crystal & case & functional & remark & result \\
\hline
(Ac,Ga)Ox-inserted amorphous SiO₂/HfO₂ (inserted cations: 50% Ac, 50% Ga) & - & ML-r2SCAN & a learned potential made the glass; this method failed a lab check; the HfO2 is largely crystalline & threshold shift -0.366 V \\
InₓGa₁₋ₓAs (x = 0.8125)/GaAs₁₋ₓSbₓ (x = 0.0625) interface, pseudomorphic on In₀.₁₂₅Ga₀.₈₇₅As(001) & - & ML-HSE06 + SOC & this method failed a lab check & hole barrier from the first layer into the second 0.15 eV \\
orthorhombic calcium bismuth tantalate & W on the Ta site & ML-HSE06 & further charges may be stable & transition level above valence band (+1/0) 3.24 eV \\
a-Si-Al-O-N (cation ratio Si:Al = 62:38, N/(N+O) = 0.17) & - & ML-r2SCAN & a learned potential made the glass & estimated gap with tail states 3.87 eV \\